According to ML-DFT (r2SCAN), Dy3CoAlS7 (space group P63) (remark: 4f levels left out) has a predicted band gap of 0.56 eV.